Output of a DFT surrogate for known or invented materials (not simulated directly):

With ML-r2SCAN with HSE06 band edges, we obtain for Hf vacancy in HfSnO3 (R3m) (remark: further charges may be stable) a (0/−) charge transition level above the VBM of 0.65 eV.
Calculations on Cl on O's site in BaZr4ScWO5F17 (P-1) with ML-DD-RSH-CAM (remark: further charges may be stable) yield a (0/−) charge transition level above the VBM of 7.08 eV.